Values estimated by a neural network (not calculations).

1. tetragonal SnO₂(100) grown on tetragonal SnO₂(110), coincidence cell 3: ML-r2SCAN+rVV10 with HSE06 band edges valence-band offset (film minus the substrate) -0.05 eV
2. orthorhombic Os1 P1 Rh1 W1 (0 1 0) surface (Cmc2₁): ML-DFT-r2SCAN electron work function 4.88 eV
3. tetragonal Ga1 La6 Mg1 (P4/mmm): ML-DFT-r2SCAN formation energy from the elements -0.16 eV/atom
4. β-In₀.₅Al₀.₅GaO₃/β-Al₁.₂₅In₀.₅Ga₀.₂₅O₃ heterostructure (substrate: β-Al₀.₇₅Ga₁.₂₅O₃(001)): an ML model of a dielectric-dependent hybrid with spin–orbit coupling (remark: this method failed a lab check) conduction-band offset (β-Al₁.₂₅In₀.₅Ga₀.₂₅O₃ minus β-Al₀.₅In₀.₅GaO₃) 0.50 eV
5. orthorhombic Ag2 Ge1 S3 (Cmc2₁), substitutional aluminum on the germanium site (Al(Ge)): an ML model of the study of a defect (r2SCAN, against HSE06's band edges) (remark: further charges may be stable) formation energy of the defect with the Fermi level at mid-gap, under growth conditions that favour it 0.35 eV
6. rhombohedral Bi1 Nb1 O6 Re1 (R3), bismuth vacancy hopping, ion charge: 2, path: the easiest: ML-HSE06 on a learned potential's paths diffusion barrier 2.25 eV
7. SbCNS3F6 (P-1): ML-r2SCAN+rVV10 electron effective mass 8.4 m_e
8. tetragonal F1 H4 P1 (0 0 1) surface (P4/nmm): ML-r2SCAN+rVV10 E_surf 0.12 J/m2